Q: What does ML-HSE give for W on Ta's site in Li8TaNb7O24 in R3 (remark: further charges may be stable)?
A: The trap level E<sub>t</sub> − E<sub>v</sub> (+/0) is 4.18 eV.

Q: What does ML-r2SCAN+rVV10 give for CaTe2 in I4/mcm (at 300 K)?
A: The lattice thermal conductivity without isotope scattering is 2.19 W/m·K.

Q: What does ML-r²SCAN give for Ge2NbO6 in P42/mnm?
A: The estimated energy gap is 0.65 eV.

Q: What does ML-r2SCAN+rVV10 give for the cubic gallium arsenide (100)/orthorhombic SRO(010) interface (remark: this method failed a lab check)?
A: The interfacial work of separation is 2.08 J/m2.

Task: estimate the ML-r²SCAN result for Ca<sub>6</sub>Al<sub>7</sub>C<sub>16</sub> in I-43d.
Answer: average linear thermal expansion coefficient at 300 K 7.6 ppm/°C

Task: estimate the ML-r²SCAN result for Fe<sub>3</sub>CoAl<sub>4</sub> in P4/mmm.
Answer: Drude plasma energy ħΩ_p 2.89 eV

Task: estimate the ML-r²SCAN result for crystalline CuNb/hafnium oxide (remark: a learned potential made the glass; this method failed a lab check).
Answer: effective workfunction Φ<sub>eff</sub> 3.87 eV

Q: What does ML-r²SCAN give for Sr<sub>2</sub>NiGa<sub>3</sub>Al<sub>4</sub> in P-4m2?
A: The shear elastic modulus is 39.3 GPa.

Q: What does ML-r2SCAN+rVV10 give for KTcO4 in P-1?
A: The bulk elastic modulus is 24.0 GPa.

Task: estimate the ML-r2SCAN+rVV10 result for a-W<sub>0.69</sub>Sn<sub>0.27</sub>Zn<sub>0.04</sub>O<sub>2.65</sub> (remark: a learned potential made the glass).
Answer: Young's modulus 48.0 GPa

Q: What does ML-HSE give for a Cu-on-Mg substitution (Cu<sub>Mg</sub>) in LaMg<sub>2</sub>NbN<sub>4</sub> in Pmn2<sub>1</sub> (remark: further charges may be stable)?
A: The trap level E<sub>t</sub> − E<sub>v</sub> (0/-) is 1.47 eV.

Q: What does ML-r²SCAN give for a (010)-oriented surface of NCoZn<sub>2</sub> in Cmcm?
A: The γ<sub>surf</sub> is 0.84 J/m2.